ML-r2SCAN+rVV10 gives amorphous Hf23.2Si5.8Y3.1La2.1O65.8 (remark: a learned potential made the glass) a ΔE_f of -3.62 eV atom⁻¹. ML-r2SCAN+rVV10 predicts that amorphous W19.9Y5.8Zr1.9O72.3 (remark: a learned potential made the glass) has a ΔE_f of -2.61 eV atom⁻¹. ML-r2SCAN+rVV10 gives amorphous Si22.6Y15.3B4.7O21.8N35.6 (remark: a learned potential made the glass) a ΔE_f of -2.06 eV atom⁻¹. ML-r2SCAN+rVV10 gives amorphous Mg22.7Si17.3Hf5.5O27.3N27.3 (remark: a learned potential made the glass) a ΔE_f of -2.12 eV atom⁻¹. ML-r2SCAN+rVV10 gives amorphous Bi28.7Zn14.1O57.2 (remark: a learned potential made the glass) a ΔE_f of -1.32 eV atom⁻¹. ML-DFT (r2SCAN) predicts that amorphous tungsten-hafnium-platinum (51 at.% W, 31 at.% Hf and 18 at.% Pt) (remark: a learned potential made the glass) has a ΔE_f of -0.05 eV atom⁻¹. ML-r2SCAN+rVV10 gives amorphous C86H8Zr6 at 2.137 g/cm³ (remark: a learned potential made the glass) a ΔE_f of 0.38 eV atom⁻¹. ML-r2SCAN+rVV10 predicts that amorphous (Si0.57Ti0.43)O2 (remark: a learned potential made the glass) has a ΔE_f of -3.07 eV atom⁻¹. ML-r2SCAN+rVV10 predicts that amorphous (Sn0.66Si0.29Hf0.05)O2 (remark: a learned potential made the glass) has a ΔE_f of -2.14 eV atom⁻¹. ML-r2SCAN+rVV10 predicts that amorphous arsenic-antimony-selenium (20 at.% As, 16 at.% Sb and 64 at.% Se) (remark: a learned potential made the glass) has a ΔE_f of -0.07 eV atom⁻¹. ML-r2SCAN+rVV10 predicts that amorphous Zr20.5Hf7.2Ta4.9O67.5 (remark: a learned potential made the glass) has a ΔE_f of -3.58 eV atom⁻¹. ML-r2SCAN+rVV10 gives amorphous Si18.9Al13.5Ti3.2O64.4 (remark: a learned potential made the glass) a ΔE_f of -3.05 eV atom⁻¹. ML-r2SCAN+rVV10 gives amorphous tantalum-silicon-tellurium (11 at.% Ta, 57 at.% Si and 32 at.% Te) (remark: a learned potential made the glass) a ΔE_f of 0.05 eV atom⁻¹. ML-r2SCAN+rVV10 predicts that amorphous S72Ta24B4 oxide (remark: a learned potential made the glass) has a ΔE_f of -2.04 eV atom⁻¹. ML-r2SCAN+rVV10 gives amorphous germanium-antimony-selenium (18 at.% Ge, 52 at.% Sb and 30 at.% Se) (remark: a learned potential made the glass) a ΔE_f of 0.00 eV atom⁻¹. ML-r2SCAN+rVV10 gives amorphous lanthanum-arsenic-sulfur (47 at.% La, 24 at.% As and 29 at.% S) (remark: a learned potential made the glass) a ΔE_f of -1.79 eV atom⁻¹. ML-DFT (r2SCAN) predicts that amorphous manganese-cobalt-nickel-boron (48 at.% Mn, 18 at.% Co, 10 at.% Ni and 24 at.% B) (remark: a learned potential made the glass) has a ΔE_f of -0.05 eV atom⁻¹. ML-r2SCAN+rVV10 predicts that amorphous IGO (Ga:In = 82:18) (remark: a learned potential made the glass) has a ΔE_f of -1.96 eV atom⁻¹. ML-DFT (r2SCAN) predicts that amorphous Co75Y11Fe14 (remark: a learned potential made the glass) has a ΔE_f of 0.04 eV atom⁻¹. ML-r2SCAN+rVV10 gives amorphous Nb15.7Al7.7Si4.5Zr4.2O68 (remark: a learned potential made the glass) a ΔE_f of -3.02 eV atom⁻¹. ML-r2SCAN+rVV10 predicts that amorphous germanium-tellurium-oxygen (42 at.% Ge, 34 at.% Te and 24 at.% O) (remark: a learned potential made the glass) has a ΔE_f of -0.37 eV atom⁻¹. ML-r2SCAN+rVV10 predicts that amorphous Al12.9Hf12.6Si12.6O46.4N15.5 (remark: a learned potential made the glass) has a ΔE_f of -2.76 eV atom⁻¹. ML-r2SCAN+rVV10 gives amorphous germanium-antimony-selenium (15 at.% Ge, 13 at.% Sb and 72 at.% Se) (remark: a learned potential made the glass) a ΔE_f of -0.13 eV atom⁻¹. ML-r2SCAN+rVV10 gives amorphous (Lu0.57La0.33Al0.1)2O3 (remark: a learned potential made the glass) a ΔE_f of -3.67 eV atom⁻¹.